# Estimates from a network trained on simulations for real and hypothetical materials (not calculations)

Calculations on AlBi3O6 [R-3] with ML-r2SCAN + SOC yield a conduction-band spin splitting Δ_c of 0.0 meV. With ML-r2SCAN + SOC, we obtain for RuSe8Cl2 [C2/c] a conduction-band spin splitting Δ_c of 0.0 meV. With ML-r2SCAN + SOC, we obtain for CsNb(AsO4)2 [C2/m] a conduction-band spin splitting Δ_c of 0.0 meV. With ML-r2SCAN + SOC, we obtain for SrBe2P2 [P6_3/mmc] a conduction-band spin splitting Δ_c of 0.0 meV. Calculations on DyBSe3O9 [P21/c] with ML-r2SCAN + SOC yield a conduction-band spin splitting Δ_c of 0.0 meV. Calculations on La2Si2O7 [P-1] with ML-r2SCAN + SOC yield a conduction-band spin splitting Δ_c of 0.0 meV. Calculations on C12H8BrFN2O4 [P-1] with ML-r2SCAN + SOC yield a conduction-band spin splitting Δ_c of 0.0 meV. Calculations on FrLaZnTe3 [Cmcm] with ML-r2SCAN + SOC yield a conduction-band spin splitting Δ_c of 0.0 meV. With ML-r2SCAN + SOC, we obtain for Cs2ScI5 [I4mm] a conduction-band spin splitting Δ_c of 0.1 meV. Calculations on ZrC2SO5 [Pnma] with ML-r2SCAN + SOC yield a conduction-band spin splitting Δ_c of 0.0 meV. With ML-r2SCAN + SOC, we obtain for uzonite (As4S5) a conduction-band spin splitting Δ_c of 0.0 meV. Calculations on C6F7I2P [P2_1/c] with ML-r2SCAN + SOC yield a conduction-band spin splitting Δ_c of 0.0 meV. With ML-r2SCAN + SOC, we obtain for Mg3LaInS6 [R-3c] a conduction-band spin splitting Δ_c of 0.0 meV. With ML-r2SCAN + SOC, we obtain for Ba3CaTe4 [Cmmm] a conduction-band spin splitting Δ_c of 0.0 meV. Calculations on CsK3S2 [Pmm2] with ML-r2SCAN + SOC yield a conduction-band spin splitting Δ_c of 0.0 meV. With ML-r2SCAN + SOC, we obtain for SrCrO4 [P21/c] a conduction-band spin splitting Δ_c of 0.0 meV. With ML-r2SCAN + SOC, we obtain for Ca3(SeO3)2Br2 [C2] a conduction-band spin splitting Δ_c of 2.6 meV. With ML-r2SCAN + SOC, we obtain for CsMgCl2F [P2_1/m] a conduction-band spin splitting Δ_c of 0.0 meV. With ML-r2SCAN + SOC, we obtain for C13H14F4OS [P2_1] a conduction-band spin splitting Δ_c of 0.0 meV. With ML-r2SCAN + SOC, we obtain for RbCaLaAgCl6F4 [P-1] a conduction-band spin splitting Δ_c of 0.0 meV. Calculations on BaCa(CO3)2 [P321] with ML-r2SCAN + SOC yield a conduction-band spin splitting Δ_c of 0.1 meV. Calculations on La2CuInTe5 [Pnma] with ML-r2SCAN + SOC yield a conduction-band spin splitting Δ_c of 0.0 meV. Calculations on HgNi(SO4)2 [P-3] with ML-r2SCAN + SOC yield a conduction-band spin splitting Δ_c of 0.0 meV. Calculations on Cs2Sn(CN)4Cl2 [I-4] with ML-r2SCAN + SOC yield a conduction-band spin splitting Δ_c of 1.1 meV.